Throughout this document, values are a machine-learned model's estimates of what the named functional would produce, not calculations or measurements. Some random noise has been added.

Estimated segregation energy for Eu on Si (001) with a substitutional Al atom at the interface (remark: an idealized interface) (ML-r²SCAN): -1.04 eV.
ML-HSE puts the binding energy Eb (neutral defects, positive if bound) for Al replacing Ge adjacent to S replacing Ge in zinc-blende Si0.5Ge0.5 (ordered alloy) at 0.8 eV.
In the ML-r²SCAN+rVV10 description of an interface holding H impurities at 9.9e14 cm⁻² between Bi (0001) and wurtzite-structured GaN (10-10) (remark: this method failed its lab check), the relaxed separation work (lower of the values for leaving the impurity on the film or on the substrate) is 0.4 J/m2.
The short answer is that the ML-HSE pair binding energy (neutral pair from neutral constituents, positive means attraction) for Ge-site La adjacent to Ge-site Mg in zinc-blende SiGe (F-43m, an ordered alloy) is about 1.1 eV.
Based on ML-HSE, the binding energy (neutral defects, energy released on pairing) for the V(As)–Cl(As) pair in B3 aluminum arsenide is estimated at 1.5 eV.
This section concerns a defect pair of zirconium substituting for silicon and the nitrogen vacancy in Si2N2O (Cmc21), whose Eb for neutral defects (energy cost of separating the pair) in ML-HSE is 2.6 eV.
As for an interface holding 1/4 ML of B between Pd (111) and wurtzite-structured ZnO (10-10) (remark: not checked against measurements), the impurity-modified work of separation with ML-r²SCAN comes out at 2.2 J/m2.
The binding energy (positive if they attract) (between neutral defects) for a Hf interstitial complexed with a B substitutional (Hf_{i}–B_{Si}) in diamond cubic Si (Fd-3m, cubic), according to ML-HSE, is 1.8 eV.
For the complex binding energy (neutral defects, isolated defects minus complex) of a La atom occupying a Ga lattice site adjacent to interstitial Mn in CuAu-I ordered In<sub>0.5</sub>Ga<sub>0.5</sub>As (P-4m2, an ordered alloy), ML-HSE yields 0.6 eV.
Entry for CuPd (110) on zircon-structured YVO<sub>4</sub> (100) with 3.4 atoms of S per square nanometre between them (remark: not checked against measurements): ML-r²SCAN relaxed work of adhesion = 0.2 J/m2.
What does ML-r²SCAN give for the segregation energy (negative when the best interface site is more stable than a site inside the semiconductor) of the vanadium interstitial where a-SrO meets SiGe (001) (remark: an idealized interface; a learned potential made the glass)? about -2.4 eV.
With the ML-r²SCAN+rVV10 functional, the interfacial work of separation for a layer of Cu (111) on a substrate of anti-rutile-structured Ti<sub>2</sub>N (111) with 1/3 ML of F sandwiched between them (remark: this method has passed no lab check, and failed one on pairs that react) works out to about 0.5 J/m2.
According to ML-HSE, the binding energy E_b for neutral pair from neutral constituents (positive means attraction) for a vacancy–Ba defect pair (V_O–Ba_Sn) in α-SnO equals about 1.1 eV.
The ML-HSE prediction for the overall binding energy of the vacancy-dopant cluster P2NV in germanium (Ge) (remark: all defects neutral) is 4.5 eV.
